The (312) surface of monoclinic La5Sb2 (C2/c, monoclinic) was studied in ML-r²SCAN+rVV10, where its work function equals 3.0 eV.
The (010) surface of Ru7SnO16 (Immm) was studied in an ML model of the study of adsorption in HSE06+D4 (starting from r²SCAN's structures), where its CO adsorption energy (HSE06+D4) equals -1.5 eV.
Within ML-r²SCAN, TcTi on amorphous HfO2 with 4.5 O/nm² between them (remark: a learned potential made the glass) is found to have a rigid work of separation of 3.6 J/m².
Within ML-r²SCAN+rVV10, tetragonal FeAg2SiTe4 (I-42m, tetragonal) is found to have a direction-averaged coefficient of linear thermal expansion (CLTE) at 300 K of 7 ×10⁻⁶ K⁻¹.
RbMg4Si15P7 (P4/nmm) was studied in ML-r²SCAN+rVV10 (remark: without LO-TO splitting), where its maximum zone-center phonon frequency (no LO-TO splitting) equals 523 cm⁻¹.
cubic BiAgRb2Cl6 (Fm-3m, cubic) was studied in ML-r²SCAN and r²SCAN+rVV10, where its optical permittivity ε_opt equals 3.7.
Within ML-r²SCAN+rVV10, a stack of two Hf2PdTe2 monolayers (remark: this method failed a lab check) is found to have a reversible work of separation per unit interface area of 0.37 J/m².
Within ML-r²SCAN, the (102) surface of tetragonal SnTi (P4/mmm, tetragonal) is found to have a work function of 4.2 eV.